README: all listed values are machine-learned estimates of what the stated method would give and should not be cited as calculations or measurements. Some random noise has been added.

With estimated HSE06, the pair binding energy (neutral charge states, negative if unbound) for the nearest-neighbour configuration of an interstitial Zn atom and the Al_Si substitutional defect in β-Si3N4 is 5.09 eV.
Question: For one Ti atom in an interstitial position immediately neighbouring Sc occupying one Si site in silicon, what is the neutral-pair binding energy (positive when the pair is more stable than its separate neutral parts) in estimated HSE06? Answer: about 1.90 eV.
Next is Y occupying one Be site immediately neighbouring a single Se atom replacing O in wurtzite BeO, where estimated HSE06 puts the defect binding energy (pair and separate parts all uncharged, positive means bound) at -0.8 eV.
For the B_i defect at the interface of NbSi2 on SiGe(001) (remark: an idealized interface), we find the estimated r2SCAN dopant segregation energy (best interface site relative to the semiconductor interior, negative if the interface is preferred) to be about -3.8 eV.
When the interface between Ga(010) and rutile-type TiO2(110) containing Cl at 2.6 atoms per nm² (remark: this method failed a lab check: a work of adhesion's change between two substrates) is treated with estimated r2SCAN+rVV10, the relaxed interfacial work of separation is about 0.80 J/m2.
Property: work of adhesion (energy per area to part the interface into relaxed surfaces, leaving the impurity where the energy is lower); system: the Ni(111)/orthorhombic perovskite-type LaInO3(100) boundary decorated with 0.59 ML of S (remark: not checked against measurements); estimated r2SCAN value: 0.1 J/m².
When an overlayer of Sn(100) on Si-ended 312 MAX-type Ti3SiC2(0001) with an amount of H equivalent to 1.30 ML at the buried interface (remark: not checked against measurements) is treated with estimated r2SCAN, the film-substrate work of separation (including relaxation, with the impurity remaining on the surface where it is more stable) is about 0.2 J/m2.
If estimated HSE06 is used for As at a site normally held by O paired with an extra O atom between lattice sites at nearest-neighbour distance in SiO2, the resulting binding energy (neutral pair relative to its separate neutral parts, positive if bound) is about 3.0 eV.
Applied to an interstitial O atom adjacent to a single Y atom replacing C in diamond, estimated HSE06 gives the neutral-pair binding energy as 3.4 eV.
The estimated HSE06 data give the binding energy (drop in energy from two distant neutral defects to one neutral pair) for a pair of adjacent defects in GeO2 (P3121) comprising an extra Sc atom between lattice sites and the Br_O substitutional defect as about -0.4 eV.
The value we adopt for the estimated HSE06 neutral complex binding energy of one Pd atom in place of a host Si atom as a nearest neighbour of Zn substituting for Si in Si (Fd-3m) is 0.6 eV.
For the Ni(001)/tetragonal zirconia-type ZrO2(101) boundary decorated with H at 1/2 monolayer coverage (remark: this method failed a lab check: a work of adhesion's change between two substrates), the relaxed work of adhesion expected from estimated r2SCAN+rVV10 is 1.12 J/m2.
Question: For Zr-ended SrZrO3(101) (orthorhombic perovskite structure) coated with Cr(110), with Cr at an areal density of 10.4 nm^-2 at the boundary (remark: not checked against measurements), what is the work of separation after relaxation in estimated r2SCAN? Answer: 2.0 J/m².
The predicted work of separation (relaxed, with the impurity staying on whichever surface gives the lower energy) for Au(111) on LaScO3(001) (orthorhombic perovskite structure) with F at a dose of 1.1e15 cm^-2 trapped beneath the film (remark: not checked against measurements), using estimated r2SCAN, is 0.7 J/m².
This section concerns Se at a site normally held by O immediately neighbouring Be occupying one Ce site in CeO2 (Fm-3m), whose binding energy (neutral pair relative to its separate neutral parts, positive if bound) in estimated HSE06 is about 2.3 eV.
